Within ML-r²SCAN, K4Sr3Li2F12 in I4/mmm is found to have a bulk modulus of 48 GPa.
The (110) surface of Ni14ZnGe in I4/mmm was studied in ML-RPBE, where its adsorption energy of H by RPBE equals -0.5 eV.
Within ML-r²SCAN, Mo6SO2 in Fm-3m is found to have a shear modulus of 76 GPa.
Within ML-RPBE, Y6Ge3SeS2 (1 0 0) in C2/m is found to have an adsorption energy of H2O by RPBE of -0.5 eV.
amorphous TiO2-SiO2 (molar ratio 92:8) was studied in ML-r2SCAN+rVV10 (remark: a learned potential made the glass), where its formation energy equals -3.3 eV/atom.
Within ML-r2SCAN+rVV10, PtO2 in P-3m1 is found to have a mean linear thermal expansion at 300 K of 7 ppm/K.
Within ML-r²SCAN, amorphous Si98Mg2 oxide (remark: a learned potential made the glass) is found to have a formation energy of -2.9 eV/atom.
the GaAs0.5P0.5/In0.4375Al0.5625As0.75Sb0.25 interface on Ge(001) was studied in ML-HSE06 + spin-orbit coupling (remark: this method failed a lab check), where its hole barrier from the first layer into the second equals -0.4 eV.
Within ML-r2SCAN+rVV10, Ga-terminated Ti2GaC(0001) (211 MAX structure) with a Cu3Au(111) overlayer (remark: this method failed a lab check) is found to have a work of separation of 2.9 J/m².
Within ML-r²SCAN, V4Te2Si5 in Ibam is found to have a predicted band gap of 0.0 eV.
Within ML-r²SCAN, AgGa2Sn2 in P4/mbm is found to have a bulk modulus of 58 GPa.
Er and Ni on each other's sites in ErNiSi3 in Cmmm (charge: 0) was studied in ML-r²SCAN, where its energy to exchange two nearby atoms equals 5.1 eV.